Properties predicted by machine learning.

Formula  Space group  Case  Method  ΔH_sol (elemental solute reference) [eV]
silver  -  Zr at infinite dilution  ML-DFT-r2SCAN  0.39
Co  Im-3m  dilute Pd solute  ML-DFT-r2SCAN  0.57
tin  Fd-3m, cubic  Sc at infinite dilution  ML-DFT-r2SCAN  0.49
tungsten  -  Cu at infinite dilution  ML-DFT-r2SCAN  1.63
gallium  Fm-3m, cubic  V at infinite dilution  ML-DFT-r2SCAN  -0.36
Fe  P4132  dilute Ge solute  ML-DFT-r2SCAN  -0.39
rhenium  P63/mmc, hexagonal  Mn at infinite dilution  ML-DFT-r2SCAN  0.22
bismuth  R-3m, rhombohedral  Ga at infinite dilution  ML-r2SCAN+rVV10  0.59
Zn  Fm-3m  dilute Sr solute  ML-DFT-r2SCAN  1.08
tantalum  Im-3m, cubic  Ca at infinite dilution  ML-DFT-r2SCAN  3.01
Pd  Fm-3m  dilute Sn solute  ML-DFT-r2SCAN  -2.04
Nb  Im-3m  dilute S solute  ML-DFT-r2SCAN  -0.95
lanthanum  P63/mmc, hexagonal  Si at infinite dilution  ML-DFT-r2SCAN  -1.04
gold  -  Hf at infinite dilution  ML-DFT-r2SCAN  -1.80
P  P63/mmc  dilute B solute on P's site  ML-r2SCAN+rVV10  0.98
Hf  P63/mmc  dilute Ni solute  ML-DFT-r2SCAN  0.69
rhodium  -  Au at infinite dilution  ML-DFT-r2SCAN  0.79
aluminum  -  V at infinite dilution  ML-DFT-r2SCAN  -0.74
indium  Fm-3m, cubic  Si at infinite dilution  ML-DFT-r2SCAN  1.23